Task: estimate the ML-r²SCAN shifted to the HSE06 gap result for intermetallic K₃NaZn₂Sn₂ (Pm).
Answer: theoretical maximum power conversion efficiency of a 0.5 μm thick solar cell from direct absorption 13.1 %

Task: estimate the ML-r2SCAN result for W2Pd6Cu (Fmmm).
Answer: electronic DOS at the Fermi energy 0.630 per eV per atom

Q: What does ML-r2SCAN give for Tb2Rh3Sb2 (C2/m) (remark: 4f levels left out)?
A: The predicted energy gap including spin-orbit interaction is 0.00 eV.

Q: What does ML-r²SCAN shifted to the HSE06 gap give for SrSc₂SiO₆ (C2)?
A: The 589 nm refractive index is 1.82.

Task: estimate the ML-r²SCAN+rVV10 result for Y₈PtP₃Te₄ (R3̄m).
Answer: interband ε2 at 1.25 eV 7.7

Q: What does ML-r²SCAN+rVV10 with HSE06 band edges give for Fm-3m KF(100) on Cmc21 BaMgF4(010)?
A: The CBM of KF relative to BaMgF₄ is -0.11 eV.

Task: estimate the ML-r2SCAN result for intermetallic Cd₂GaBi₅ (Cm).
Answer: widest phononic band gap 5 cm-1

Task: estimate the ML-r²SCAN+rVV10 result for Cmc21 Si2N2O(110) on P-3m1 ZrSe2(0001).
Answer: interface dipole (ID) 0.91 eV